Crystal & Symmetry & Method & K_0 [GPa] \\
\hline
ScTa2O6 & P321 & ML-r2SCAN & 224 \\
SrMg2 & Imma & ML-r2SCAN+rVV10 & 26.5 \\
NiMo & Cmme, No. 67 & ML-r2SCAN & 257 \\
Mn3AlNi4Ir3Rh4 & C2/m, No. 12 & ML-r2SCAN & 221 \\
CuRh8Hg2MoTe12 & P1, No. 1 & ML-r2SCAN+rVV10 & 97 \\
LuHf2Pt3Sn2Bi & I-4m2, No. 119 & ML-r2SCAN & 131 \\
Be2InNS2 & Cmc21 & ML-r2SCAN+rVV10 & 111 \\
Sr2Mg12Al5 & R-3m, No. 166 & ML-r2SCAN & 43.0 \\
C4H5BrN2S & P-1, No. 2 & ML-r2SCAN+rVV10 & 12.8 \\
Sr2CoAuN & P4/mmm & ML-r2SCAN & 70 \\
Ba2CeTaO6 & C2/m, No. 12 & ML-r2SCAN+U & 128 \\
C23H32Ru4 & P1, No. 1 & ML-r2SCAN+rVV10 & 14.4 \\
Au8P & I4/mmm & ML-r2SCAN & 140 \\
Rh5IrPd2 & I4/mmm, No. 139 & ML-r2SCAN & 260 \\
Lu2GeS5 & P2_1/c, No. 14 & ML-r2SCAN & 61 \\
GeNbTe4 & C2/m, No. 12 & ML-r2SCAN+rVV10 & 32.4 \\